Predictions of a model fitted to DFT for possibly hypothetical materials (not simulated directly):

[ML-r²SCAN+rVV10] In(101) on AlF3(01-12) (remark: this method failed a lab check): work of separation = 0.23 J m-2
[ML-r²SCAN+rVV10] P63/mmc Ti2AlN(0001) on P-3m1 MgI2(0001) (remark: this method failed a lab check): work of separation = 0.52 J m-2
[ML-r²SCAN+rVV10] Li2O(111) on Si2N2O(110) (remark: this method failed a lab check): work of separation = 1.97 J m-2
[ML-r²SCAN+rVV10] SrNb4O6(001) on BaZrO3(110), lattice match 2 (remark: this method failed a lab check): work of separation = 1.24 J m-2
[ML-r²SCAN+rVV10] Na(100) on InN(0001)A (remark: this method failed a lab check): work of separation = 1.47 J m-2
[ML-r²SCAN+rVV10] BaAl2O4(0001) on MgF2(110) (remark: this method failed a lab check): work of separation = 1.23 J m-2
[ML-r²SCAN+rVV10] Zn3Mo2O9(10-2) on ZrSiS(001) (remark: this method failed a lab check): work of separation = 0.53 J m-2
[ML-r²SCAN+rVV10] HoRh(110) on LiTa3O8(010) (remark: this method failed a lab check): work of separation = 2.03 J m-2
[ML-r²SCAN+rVV10] Sm(0001) on ZrN(100) (remark: this method failed a lab check): work of separation = 2.19 J m-2
[ML-r²SCAN+rVV10] I4/mmm CaO2(001) on R-3m RbSmSe2(10-11) (remark: this method failed a lab check): work of separation = 0.38 J m-2
[ML-r²SCAN+rVV10] NaF(100) on Cu2ZnGeS4(001) (remark: this method failed a lab check): work of separation = 0.39 J m-2
[ML-r²SCAN+rVV10] P21/m Bi2In4S9(001) on Fm-3m TiC(100) (remark: this method failed a lab check): work of separation = 0.87 J m-2